Task: estimate the ML-DFT (r2SCAN) result for Ba3Sr on amorphous HfSiO4 (remark: a learned potential made the glass).
Answer: unrelaxed work of separation 2.65 J/m^2

Q: What does ML-DFT (r2SCAN) give for a Cu₂Ac(100) slab (space group I4₁/amd, no. 141)?
A: The energy of oxygen adsorption with the regularized-restored SCAN (r²SCAN) functional is -2.51 eV.

Q: What does ML-HSE06 with spin-orbit coupling where it matters, averaged at 300 K give for CuBiSrTe₃ (space group Cmcm, no. 63)?
A: The average effective mass of holes with the HSE06 hybrid functional is 0.61 m_0.

Q: What does ML-r2SCAN+rVV10 give for an ordered Ba₀.₅Ca₀.₅Se(110) slab (space group Pmc2₁, no. 26) (from the bulk band edges)?
A: The ionization energy is 4.63 eV.

Q: What does ML-r2SCAN+rVV10 with HSE06 band edges give for a Mn self-interstitial in ordered MnBr₀.₅Cl₁.₅ (space group R3̄m, no. 166) (growth conditions giving the lowest defect formation energy) (remark: further charges may be stable)?
A: The defect formation enthalpy with the Fermi energy at midgap is 1.08 eV.

Task: estimate the ML-hybrid DFT (HSE06) result for Mn₆Mg₄RbO₁₅ (space group Im3̄m, no. 229).
Answer: predicted energy gap 0.00 eV

Task: estimate the ML-r2SCAN+rVV10 result for TlSnSe3 (space group P-1) (remark: without LO-TO splitting).
Answer: maximum zone-center phonon frequency (no LO-TO splitting) 246 cm⁻¹

Task: estimate the ML-DFT (r2SCAN) result for Zn19Hf3Ti16NbN40 (space group Cm).
Answer: bulk modulus B 187 GPa

Task: estimate the ML-DFT (r2SCAN) result for LiAl9FeCu6Ag2 (space group P-3m1).
Answer: bare plasma frequency ωpl 4.65 eV

Q: What does ML-DFT (r2SCAN) give for a Fe₃₁Sr(110) slab (space group Fm3̄m, no. 225)?
A: The surface energy γ is 2.05 J/m^2.

Task: estimate the ML-DFT (r2SCAN) result for melt-quenched amorphous Si₀.₅₄Al₀.₄₆O₁.₅₆₆N₀.₁₃₆ (remark: a learned potential made the glass).
Answer: ΔE_form -2.81 eV/atom

Task: estimate the ML-r2SCAN+rVV10 and HSE06 result for C₄H₈Cl₂CoO₂ (space group C2/c, no. 15).
Answer: electronic part of the relative permittivity (εel) 2.63